Task: estimate the ML-RPBE result for Ta10Ti2TeC11N2 (010) (C2/m, #12).
Answer: adsorption energy of O by RPBE 0.0 eV

Q: What does ML-RPBE give for LuGa3SiC4 (11-20) (P3m1, #156)?
A: The adsorption energy of H by RPBE is -1.1 eV.

Q: What does an ML model of the study of adsorption in HSE06+D4 (starting from r²SCAN+rVV10's structures) give for Fe3SiCr (130) (Cmcm, #63)?
A: The adsorption energy of CO by HSE06+D4 is -2.2 eV.

Q: What does ML-RPBE give for Th8Mn8Cr4Si3B4 (01-11) (P3m1, #156)?
A: The adsorption energy of S by RPBE is -3.1 eV.

Task: estimate the ML-RPBE result for Dy13Tm3S22 (01-1) (P1, #1).
Answer: adsorption energy of CO by RPBE -0.7 eV

Q: What does an ML model of the study of adsorption in HSE06+D4 (starting from r²SCAN's structures) give for CdHf(BO3)2 (11-1) (R-3, #148)?
A: The adsorption energy of H by HSE06+D4 is 0.9 eV.

Q: What does ML-RPBE give for the (20-1) surface of V6SnAsSe3O8 (C2/m)?
A: The adsorption energy of OH by RPBE is 0.0 eV.

Q: What does ML-RPBE give for Ca2Pd2Pt (11-1) (C2/c, #15)?
A: The adsorption energy of H by RPBE is -0.5 eV.

Q: What does ML-RPBE give for the (10-10) surface of Y2MnAl4Co2Ge3 (P3m1)?
A: The adsorption energy of H by RPBE is -0.5 eV.

Q: What does ML-RPBE give for BaPdSn3 (112) (I4mm, #107)?
A: The adsorption energy of O by RPBE is 0.2 eV.

Task: estimate the ML-RPBE result for the (101) surface of Pd5Mg4Al (P4/mmm).
Answer: adsorption energy of CO by RPBE -0.7 eV

Q: What does an ML model of the study of adsorption in HSE06 (starting from r²SCAN's structures) give for TiCo5Ga2 (107) (I4/mmm, #139)?
A: The adsorption energy of N by HSE06 is -1.2 eV.

Q: What does an ML model of the study of adsorption in HSE06+D4 (starting from r²SCAN's structures) give for Re5Co2P12 (101) (Pnnm, #58)?
A: The adsorption energy of H by HSE06+D4 is -0.7 eV.

Task: estimate the ML-RPBE result for NbBeB (10-11) (P6_3/mmc, #194).
Answer: adsorption energy of H by RPBE -0.9 eV

Task: estimate the ML-RPBE result for the (210) surface of Mg4RhPd (I422).
Answer: adsorption energy of Cl by RPBE -1.9 eV

Task: estimate the ML-RPBE result for MnRhP2 (001) (P2_1/m, #11).
Answer: adsorption energy of C by RPBE 2.8 eV

Q: What does ML-RPBE give for the (221) surface of Ti3Au2Ga (P4/mmm)?
A: The adsorption energy of H by RPBE is -0.6 eV.

Task: estimate the ML-RPBE result for the (001) surface of Ti3Al2AuPd (P4/mmm).
Answer: adsorption energy of OOH by RPBE 3.3 eV

Q: What does ML-RPBE give for the (10-10) surface of IrRh3 (P63/mmc)?
A: The adsorption energy of H by RPBE is -0.5 eV.

Q: What does an ML model of the study of adsorption in HSE06 (starting from r²SCAN's structures) give for Co3NiGe10 (10-12) (P-3m1, #164)?
A: The adsorption energy of H by HSE06 is -0.1 eV.

Q: What does ML-RPBE give for MoAs2 (20-1) (C2/m, #12)?
A: The adsorption energy of OOH by RPBE is 3.7 eV.

Q: What does an ML model of the study of adsorption in HSE06+D4 (starting from r²SCAN+rVV10's structures) give for the (312) surface of Rb3HgCl5 (I4/mcm)?
A: The adsorption energy of CO by HSE06+D4 is -0.2 eV.

Task: estimate the ML model of the study of adsorption in HSE06+D4 (starting from r²SCAN+rVV10's structures) result for Tl4Er2O (001) (I4/mmm, #139).
Answer: adsorption energy of O by HSE06+D4 0.5 eV

Task: estimate the ML-RPBE result for Sr3Hf2O7 (11-2) (P2/m, #10).
Answer: adsorption energy of H by RPBE 0.8 eV